Values estimated by a neural network for materials that may not exist (not first-principles results)

Task: estimate the ML-r2SCAN with HSE06's shift result for amorphous Ca0.7Si0.24Y0.06O1.27 (remark: a learned potential made the glass; this method failed a lab check).
Answer: estimated Tauc gap 5.32 eV

Task: estimate the ML-DFT-r2SCAN result for a VPt3/InAs(110) Schottky junction.
Answer: interface energy 0.62 J/m²